Machine-learning estimates for possibly hypothetical materials (not calculations)

Cs<sub>2</sub>BaW<sub>2</sub>O<sub>8</sub> (space group No. 15); ML-r2SCAN+rVV10; bulk modulus 34.9 GPa
Co<sub>2</sub>PdF<sub>6</sub> (space group No. 162), at T = 300 K; ML-r2SCAN+U; isotopically pure lattice thermal conductivity 8.2 W/(m K)